Surrogate-model predictions

Crystal	Space group	Case	Method	Remark	Result
4H-SiC	P63mc	C on Si's site next to Zn on C's site	ML-predicted HSE06	shallow levels aren't counted	transition level above valence band (+1/0) 0.82 eV
polar orthorhombic hafnia	#29	complex of a rhenium atom occupying a hafnium lattice site and the oxygen vacancy	ML-predicted HSE06	shallow levels aren't counted	transition level above valence band (0/-1) 4.4 eV
θ-aluminum oxide	-	complex of a beryllium atom occupying an aluminum lattice site and a phosphorus atom occupying an aluminum lattice site	surrogate HSE06	shallow levels aren't counted	transition level above valence band (+1/-1) 4.84 eV
monoclinic gallium(III) oxide	-	complex of an iron atom occupying a gallium lattice site and a titanium atom occupying a gallium lattice site	surrogate HSE06	shallow levels aren't counted	transition level above valence band (+1/0) 3.28 eV
monoclinic HZO	#7	complex of a titanium atom occupying a hafnium lattice site and a tungsten atom occupying a zirconium lattice site, atomically ordered alloy	ML-estimated HSE06	shallow levels aren't counted	transition level above valence band (-2/-4) 5.15 eV